# ML estimates for known or invented materials (not calculations)

Q: What does ML-r²SCAN+rVV10 give for amorphous Bi46Ge29Al25 oxide (remark: a learned potential made the glass)?
A: The density is 6.39 g/cm³.